Estimated by a model fitted to DFT

| Crystal | Case | Theory | Equilibrium binding energy at the host's own trapped hole's level [eV] |
|---|---|---|---|
| monoclinic HfO2 | In substituting for Hf directly beside an extra C atom between lattice sites | estimated HSE06 | 0.75 |